Output of a DFT surrogate for materials that may not exist (not simulated directly):

When a Ba_Er center in Ba2ErGaO5 in Ima2, #46 is calculated with ML-HSE (remark: further charges may be stable; 4f levels left out), the (0/1−) charge transition level above the VBM is 0.73 eV.
When hexagonal NiSb(0001) on hexagonal MoSe2(0001), lattice match 2 is calculated with ML-r2SCAN+rVV10 (remark: this method failed a lab check), the W_sep is 1.14 J m-2.
When Dy3ThSe3 in Pm is calculated with ML-r²SCAN, the incompressibility is 79 GPa.
We ran ML-r2SCAN+U+rVV10 on KGaUBr6 in R-3m and found that its valence-band hole effective mass is 2.85 m_e.
We ran ML-r²SCAN on the (001) surface of YScTe2SeS in P1 and found that its specific surface energy is 0.21 J m-2.
When SiSc4N3 in P6_3/mmc, #194 is calculated with ML-r²SCAN, the elastic shear modulus is 124 GPa.
We ran ML-r2SCAN+rVV10, averaged at 300 K on C18H20O8P2Pb in C2, #5 and found that its average hole effective mass is 6.6 m_e.
When a film of EuSi2 on GaN(0001) is calculated with ML-r²SCAN, the energy per unit interface area is 0.80 J m-2.
We ran ML-LDA on the (310) surface plane of ScHf6Zr3N12 in P2/m, #10 and found that its work function is 2.96 eV.
We ran ML-r2SCAN+rVV10 on Bi(0001)/1L α-In2Se3 (tetrahedral In down) and found that its unrelaxed interfacial cleavage energy is 0.24 J m-2.
When Rb2Ge2S5 in C2/c (at 300 K) is calculated with ML-r2SCAN+rVV10, the monoisotopic lattice thermal conductivity is 0.45 W m-1 K-1.
We ran ML-r²SCAN on NiW/a-HfO2 (remark: a learned potential made the glass) and found that its work of separation with slabs frozen at the interface geometry is 2.43 J m-2.